# Learned estimates of DFT results for materials that may not exist (not first-principles results)

We ran ML-r2SCAN meta-GGA on MoNb on amorphous HfO2 (remark: a learned potential made the glass) and found that its unrelaxed work of separation is 2.83 J m⁻².
We ran ML-r2SCAN meta-GGA on the (10-2) surface plane of BiBeVO5 [P21/c] (from the bulk band edges) and found that its ionisation energy is 7.31 eV.
When the Ir_Li defect in Li4SrP2 [R-3m] (growth conditions giving the lowest defect formation energy) is calculated with ML-r2SCAN with HSE06 band edges (remark: further charges may be stable), the formation energy with the Fermi level at midgap is 2.09 eV.
We ran ML-r2SCAN meta-GGA on LiMgBeSi3H9 [P-6m2] and found that its average electron effective mass is 0.55 m_0.
We ran ML-r2SCAN+rVV10 on a Ti(10-11)/BaSiO3(001) stack (remark: this method failed a lab check) and found that its interfacial work of separation is 1.26 J m⁻².
When the (001) surface plane of Sb15SrPt56 [C2/m] is calculated with ML-r2SCAN meta-GGA, the r²SCAN adsorption energy of OOH is 3.32 eV.
We ran ML-r2SCAN meta-GGA on the Va_O[0] defect in AmNb2O6 [Pnma] (O-rich chemical potentials) and found that its ΔEf is 5.74 eV.
We ran ML-r2SCAN meta-GGA on the Ru–Rh antisite pair in InRhRuAu [Pmmm] (charge: 0) and found that its formation energy of a pair of neighbouring anti-site defects is -0.07 eV.